All results below come from a machine-learned surrogate that estimates what the named method would give; none is a calculation or measurement. Some random noise has been added.

The interfacial segregation energy (energy at the preferred interface site, taking the semiconductor interior as zero) obtained with ML-estimated r²SCAN for Mo at an interstitial site at the Si(001) face beneath a layer of Lu (remark: an idealized interface) is -2.95 eV.
The ML-estimated r²SCAN data give the minimum segregation energy (interface minus semiconductor interior, at the most favourable site) for an interstitial B atom located at the Si(110)/CoSi2 boundary (remark: an idealized interface) as -2.19 eV.
Next is the Ni_i defect at the Si(110) face beneath a layer of Hf4CuSi4 (remark: an idealized interface), where ML-estimated r²SCAN puts the bulk-to-interface segregation energy at about -1.8 eV.
When the Li interstitial where Rh2Ge meets Si(001) (remark: an idealized interface) is treated with ML-estimated r²SCAN, the interface segregation energy (referenced to the dopant inside the semiconductor, negative if the best interface site attracts it) is about -1.4 eV.
Density functional theory with ML-estimated r²SCAN puts the segregation energy for the Ag interstitial at the Si(110) face beneath a layer of Al (fcc) (remark: an idealized interface) at -2.7 eV.
Applied to the Ta_i defect placed at the PdCu3-on-Si(111) interface (remark: an idealized interface), ML-estimated r²SCAN gives the interfacial segregation energy (energy at the preferred interface site, taking the semiconductor interior as zero) as -1.8 eV.
In the ML-estimated r²SCAN description of an extra Ta atom between lattice sites at the Ge(001) face beneath a layer of PtAl2 (remark: an idealized interface), the dopant segregation energy (positive if the dopant prefers the semiconductor interior to every interface site) is -3.5 eV.
For the interface segregation energy (referenced to the dopant inside the semiconductor, negative if the best interface site attracts it) for one Co atom in an interstitial position at an interface site in the amorphous Y2O3/Si(001) stack (remark: an idealized interface; a learned potential made the glass), the ML-estimated r²SCAN value is -0.33 eV.
According to ML-estimated r²SCAN, the dopant segregation energy (positive if the dopant prefers the semiconductor interior to every interface site) for the W interstitial sitting between the Zr5Ge3 film and the Si(111) surface (remark: an idealized interface) equals -3.46 eV.
Here the solute segregation energy (energy with the dopant at its preferred interface site less that with it in the semiconductor) for the Hf5Si3/Si(111) heterointerface hosting As substituting for Si (remark: an idealized interface) is given by ML-estimated r²SCAN as about -0.87 eV.
We consider the C interstitial at the interface of Ge(001) with an overlayer of NiSi (remark: an idealized interface), for which the ML-estimated r²SCAN segregation energy is about -2.2 eV.
The ML-estimated r²SCAN data give the segregation energy per dopant atom for the Cr_i defect placed at the amorphous SiO2-on-SiGe3(001) interface (remark: an idealized interface; a learned potential made the glass) as about -2.0 eV.
